Formula, Symmetry, System, Theory, Remark, Result
Ba6AgSi2, Immm, -, ML-r²SCAN, -, formation energy -0.27 eV per atom
CrB2Rh2Se2F4, P-1, -, ML-r2SCAN+rVV10, -, shear modulus 17.6 GPa
amorphous Al55Cu45 oxynitride with 24% N, -, -, ML-r2SCAN+rVV10, a learned potential made the glass, formation energy -2.05 eV/atom
Sr3GeS4, Pm, -, ML-r²SCAN, -, electronic permittivity 5.95
Cmcm InVO4(011) on Cm AlGa3N4(010) [wurtzite (11-20)], -, -, ML-r2SCAN+rVV10 with HSE06 band edges, -, valence offset (film less substrate) -1.70 eV
VPt/gallium arsenide (110) metal-semiconductor junction, -, -, ML-r²SCAN, -, interface energy 0.93 J/m²
Ga(010) on ZnO(10−10) (wurtzite structure), -, -, ML-r2SCAN+rVV10 with HSE06 band edges, -, electron barrier -0.09 eV
ScGaGeO, P63mc, "Ge-on-O antisite (Ge_{O}), in the growth that favours it most", ML-r2SCAN with HSE06 band edges, further charges may be stable, formation energy with Fermi level in mid gap 2.89 eV